{"compound": "Co2CuBi", "space_group": "No. 225", "method": "ML-r²SCAN", "lowest plasmon energy [eV]": 15.3}
{"compound": "SrHfPt2Al", "space_group": "No. 119", "method": "ML-r²SCAN", "lowest plasmon energy [eV]": 13.1}
{"compound": "VTc2", "space_group": "No. 194", "method": "ML-r²SCAN", "lowest plasmon energy [eV]": 10.7}
{"compound": "Y2Zn3", "space_group": "No. 63", "method": "ML-r²SCAN", "lowest plasmon energy [eV]": 13.1}